Machine-learning estimates, not calculations

Task: estimate the ML-estimated r2SCAN+rVV10 result for P63/mmc Ta2AlC(0001) on Cmcm CaAg(010).
Answer: work of separation 2.24 J/m2

Task: estimate the ML-estimated r2SCAN+rVV10 result for Bi(0001) on Ta2B(101) (CuAl2 structure) (remark: this method has passed no lab check, and failed one on pairs that react).
Answer: work of separation 2.01 J/m2

Task: estimate the ML-estimated r2SCAN+rVV10 result for CaTi₂O₄ (001) on a Nb₂AlC (0001) substrate.
Answer: work of separation 2.63 J/m2

Task: estimate the ML-estimated r2SCAN+rVV10 result for lanthanum bismuthide (100) on a pentamolybdenum trisilicide (100) substrate.
Answer: work of separation 2.19 J/m2

Q: What does ML-estimated r2SCAN+rVV10 give for hafnium ditelluride (0001) on a strontium (0001) substrate?
A: The work of separation is 1.28 J/m2.

Q: What does ML-estimated r2SCAN+rVV10 give for BaMoO₃ (100) on a LaZn (110) substrate?
A: The work of separation is 2.98 J/m2.

Q: What does ML-estimated r2SCAN+rVV10 give for calcium (111)/hafnium nitride (110) (remark: this method has passed no lab check, and failed one on pairs that react)?
A: The work of separation is 2.66 J/m2.

Task: estimate the ML-estimated r2SCAN+rVV10 result for cubic tantalum nitride (100) on a boron subphosphide (011̄2) substrate (remark: this method failed a lab check: work of separation).
Answer: work of separation 2.93 J/m2

Task: estimate the ML-estimated r2SCAN+rVV10 result for scandium monoselenide (100) on a terbium arsenide (100) substrate.
Answer: work of separation 0.78 J/m2

Task: estimate the ML-estimated r2SCAN+rVV10 result for P63/mmc SrAgP(10-14) on Cmc21 BaZnF4(010).
Answer: work of separation 0.6 J/m2

Task: estimate the ML-estimated r2SCAN+rVV10 result for MgCu₂ (111) on a TiRu (111) substrate.
Answer: work of separation 3.41 J/m2

Q: What does ML-estimated r2SCAN+rVV10 give for NbRu (110) on a MgB₉N (101̄1) substrate (remark: this method failed a lab check: work of separation)?
A: The work of separation is 4.54 J/m2.